# Machine-learning estimates for possibly hypothetical materials (not calculations)

Calculations on Sb replacing Ge in sodium orthogermanate in P-1 with ML-DD-RSH-CAM (remark: further charges may be stable) yield a (1+/0) thermodynamic transition level above the valence band edge of 5.33 eV.

Calculations on InRb₃Se₃ in C2/m with ML-r²SCAN+rVV10 yield an effective mass of holes of 4.7 m_0.

With ML-r2SCAN meta-GGA, we obtain for YTlPo7PdO19 in P-1 an electronic part of the relative permittivity at the r²SCAN level of 6.36.

Calculations on rhombohedral NaHoS₂(10-14) deposited on hexagonal MoTe₂(0001) with ML-r²SCAN+rVV10 with HSE06 band edges (remark: 4f levels left out) yield a VBO (NaHoS₂ − MoTe₂) of -0.62 eV.